Surrogate-model predictions

Q: What does estimated HSE06 give for a Na_Al substitution beside Ga on the Al site in wurtzite AlN?
A: The binding energy when E_F lies at the conduction band's bottom is -0.05 eV.

Q: What does ML-HSE06 give for a nearest-neighbor pair of F substituting for O and Be on the Sn site in litharge-type SnO?
A: The neutral-state association energy is 0.59 eV.

Task: estimate the ML-estimated HSE06 result for an interstitial C atom as a nearest neighbour of one La atom in place of a host Ge atom in rutile GeO2.
Answer: binding energy (positive if they attract) (between neutral defects) 3.13 eV

Task: estimate the ML-estimated HSE06 result for the N_i defect next to a single Li interstitial in monoclinic HfO2.
Answer: energy released by the reaction Li_i(+1) + N_i(+3) → Li_i–N_i(+4) -0.15 eV

Q: What does ML-HSE06 give for Ge in place of one Si atom paired with a Cr atom at an interstitial site in beta-Si3N4 [P63/m]?
A: The binding energy with pair and constituents neutral is 0.48 eV.

Q: What does ML-estimated HSE06 hybrid DFT give for vanadium at an interstitial site neighboring beryllium on the silicon site in 4H-silicon carbide [P63mc]?
A: The binding energy (positive if they attract) (Be_Si(-1) + vanadium_i(+3) → Be_Si–vanadium_i(+2)) is 3.43 eV.

Task: estimate the estimated HSE06 result for a vacancy of O next to interstitial Cu in bixbyite Y2O3.
Answer: fixed-charge binding energy for v_O(0) + Cu_i(0) → v_O–Cu_i(0) 1.24 eV

Task: estimate the surrogate HSE06 result for the V_S defect with a single Te atom replacing S as its nearest neighbour in bulk 2H-MoS2.
Answer: binding energy evaluated at the valence band's top 0.23 eV

Q: What does surrogate HSE06 give for Y on Sn's site next to interstitial Cl in rutile SnO2?
A: The fixed-charge binding energy for Y_Sn(0) + Cl_i(+2) → Y_Sn–Cl_i(+2) is 1.04 eV.

Task: estimate the ML-predicted HSE06 result for a complex of a Ta_Ga substitution and Ti replacing a Ga atom in β-Ga2O3.
Answer: binding energy (positive if they attract) (Fermi level at the conduction band's bottom) 0.08 eV

Q: What does surrogate HSE06 give for a complex of a Li atom occupying a Ge site and a Ni_i interstitial in zinc-blende SiGe [F-43m] (an ordered alloy)?
A: The complex binding energy with E_F at the conduction band's bottom is 0.9 eV.

Q: What does estimated HSE06 give for Si on Zr's site next to interstitial Cu in monoclinic ZrO2 [P21/c]?
A: The fixed-charge binding energy for Si_Zr(0) + Cu_i(-1) → Si_Zr–Cu_i(-1) is 1.6 eV.